ML estimates for materials that may not exist (not simulated directly):

formula	symmetry	case	functional	remark	result
PaZrTc2	Fm-3m	-	ML-r2SCAN	-	bulk modulus 177 GPa
InSiP3	Pnma	-	ML-r2SCAN and r2SCAN+rVV10	-	electronic permittivity 13.5
CdSe	P63mc	Se on Cd's site	ML-r2SCAN with HSE06 band edges	further charges may be stable	transition level above valence band (+1/0) 0.47 eV
film of CaMnO<sub>3</sub>(100) on BaF<sub>2</sub>(110)	-	-	ML-r2SCAN+rVV10 with HSE06 band edges	-	valence offset (film less substrate) 2.31 eV
GaSbS	P213	-	ML-r2SCAN	-	shear modulus 24.6 GPa
Ni<sub>3</sub>Ga<sub>5</sub>Mg<sub>14</sub>Er<sub>2</sub>	No. 121	-	ML-r2SCAN	-	bulk modulus 60 GPa
Al<sub>2</sub>SiTe	No. 33	-	ML-HSE06	-	estimated band gap 1.69 eV
Ca<sub>3</sub>Rb<sub>6</sub>As<sub>2</sub>Se<sub>11</sub>	No. 46	-	ML-r2SCAN	-	bulk modulus 20.0 GPa
amorphous Si56Ti33Ta11 oxide	-	-	an ML model of a learned potential	-	density 3.19 g/cm³
GaS monolayer/ZrC(100)	-	-	ML-r2SCAN+rVV10	-	unrelaxed work of separation 0.50 J/m²
Sn<sub>3</sub>PdTc<sub>2</sub>Ce<sub>3</sub>	No. 189	-	ML-r2SCAN	-	shear modulus 42.5 GPa
CdLa<sub>2</sub>C<sub>2</sub>	No. 139	-	ML-PBEsol	-	bulk modulus 80 GPa